crystal & symmetry & system & method & remark & result \\
\hline
monoclinic ZrMnFe(1 1 $\bar{1}$) surface & Pm & - & ML-DFT-r2SCAN & - & electron work function 3.59 eV \\
hexagonal ZrHf$_2$(21$\bar{3}$1) surface & P6/mmm & - & ML-DFT-r2SCAN & - & electron work function 3.50 eV \\
monoclinic AgBiMoO$_5$ & C2/c & - & ML-DFT-HSE06 & - & estimated energy band gap 2.85 eV \\
melt-quenched amorphous Sb$_{17}$Ge$_9$Se$_{47}$Te$_{27}$ & - & - & ML-DFT-r2SCAN & a learned potential made the glass & static relative permittivity 21.6 \\
amorphous Ga71Y29 oxynitride with 36% N & - & - & ML-DFT-r2SCAN & a learned potential made the glass & estimated energy gap including band tails 2.62 eV \\
YIn5N6 & C2/m & (111) surface, from the bulk band edges & ML-DFT-r2SCAN & - & IP 4.69 eV \\
Bi2CdSnSe3S & Cm & - & ML-DFT-r2SCAN & - & κ$_L$ (avg., isotopically pure, 300 K, r2SCAN-BTE) 0.84 W/m·K \\
orthorhombic CrPaO$_4$ & Pbcn & neutral $\mathrm{Va_{O}}$, oxygen-rich environment & ML-DFT-r2SCAN & - & formation energy E$_f$ 5.49 eV \\
La$_3$Lu–a-HfO$_2$ interface, with 2 interfacial O atoms per nm² & - & - & ML-DFT-r2SCAN & a learned potential made the glass; this method failed a lab check & effective work function 3.30 eV \\
monolayer Bi2Se3 on graphite & - & - & ML-r²SCAN+rVV10 with HSE06 band edges & this method failed a lab check & Schottky barrier height for electrons -0.61 eV \\
monoclinic AgSnTaO$_5$ & C2/c & - & ML-DFT-HSE06 & - & estimated energy band gap 3.17 eV \\
tetragonal Ni$_4$Bi$_2$O & I4/mmm & nickel vacancy diffusion, ion charge: 2, path: the easiest & ML-r²SCAN+rVV10 on a learned potential's paths & - & diffusion barrier 0.86 eV \\
melt-quenched amorphous As$_{53}$Sb$_{18}$Mg$_{12}$Ge$_{17}$ & - & - & ML-r²SCAN+rVV10 & a learned potential made the glass & mass density (ρ) 5.03 g cm⁻³ \\
La$_2$O$_3$ (01$\bar{1}$1) [P$\bar{3}$m1] with a Ru$_2$B$_3$ (10$\bar{1}$0) [P6$_3$/mmc] overlayer & - & - & ML-r²SCAN+rVV10 with HSE06 band edges & this method failed a lab check & Schottky barrier height for electrons 2.34 eV \\
ErYLa & P-62m & (30-31) surface & ML-DFT-r2SCAN & - & electron work function 3.08 eV \\
bcc gold & - & dilute Ag impurity & ML-DFT-r2SCAN & - & enthalpy of dissolution of the solute from its elemental form -0.18 eV \\
Sb$_2$O$_3$ (100)–Pd (111) interface & - & - & ML-r²SCAN+rVV10 with HSE06 band edges & - & Schottky barrier height for electrons 1.61 eV \\
Sr16Y10Te6S21 & P1 & - & ML-DFT-r2SCAN & - & bulk resistivity at room temperature 48 micro-ohm cm \\
orthorhombic BaZn$_2$O$_3$ & Immm & $\mathrm{Al_{Zn}}$ & ML-DFT-HSE06 & further charges may be stable & donor level (+1/0) above E$_v$ 3.17 eV \\
monoclinic AgIrS$_2$ & P2$_1$/m & - & ML-r²SCAN+rVV10 and HSE06 & - & static dielectric constant ε$_0$ 10.5 \\
orthorhombic AgY$_2$Rh & Pnma & - & ML-r²SCAN+rVV10 & - & heat of formation -0.57 eV/atom \\
orthorhombic Rb$_{10}$SbAsS$_8$Cl$_4$(1 0 1) surface & Imm2 & - & ML-DFT-r2SCAN & - & surface energy σ 0.19 J/m2 \\
V$_2$C (110)–Ir (111) interface & - & - & ML-r²SCAN+rVV10 & this method failed a lab check & ideal work of separation 5.04 J/m2 \\
β-Al1.25Ga0.75O3/β-Ga2O3 on β-Al0.25Ga1.75O3(001) & - & - & an ML model of a dielectric-dependent hybrid with spin–orbit coupling & this method failed a lab check & conduction-band edge of β-Ga$_2$O$_3$ above that of β-Al$_{1.25}$Ga$_{0.75}$O$_3$ -1.14 eV \\